{"formula": "orthorhombic Y2CaO4", "sg": "#62", "case": "H at the O position", "xc": "ML-HSE06", "remark": "further charges may be stable", "transition level above valence band (0/-1) [eV]": 4.8}